Estimated by a model fitted to DFT

Sr2Ru3O10(10-1) on top of lutetium monosulfide (100) by estimated r2SCAN+rVV10 -> work of separation 4.17 J/m^2